compound & symmetry & case & functional & remark & result \\
\hline
LuRu3O9 & P21/m & - & ML-r2SCANh & without LO-TO splitting & top zone-centre optical mode 791 cm⁻¹ \\
AuCe4N4Br3 & Amm2, No. 38 & (010) surface plane & ML-r²SCAN & - & valence band maximum below the vacuum level 5.01 eV \\
a-Zn-La-Na-O (cation ratio Zn:La:Na = 42:33:25) & - & - & ML-r2SCAN with HSE06's shift & a learned potential made the glass; this method failed a lab check & estimated optical band gap (Tauc) 3.54 eV \\
Ni3Al deposited on ZnSe(001) & - & - & ML-r2SCAN with HSE06 band edges & this method failed a lab check & n-type barrier height 1.17 eV \\